ML estimates.

compound, symmetry, case, theory, remark, result
Mg5(BO3)3F, Pnma, substitutional S impurity at the F site, ML-r2SCAN with HSE06 band edges, further charges may be stable, (+/0) donor level above the valence band 2.40 eV
Ag(SeO2)(AsF6), P21/c, -, ML-r²SCAN, -, modulus of elasticity in shear 7.7 GPa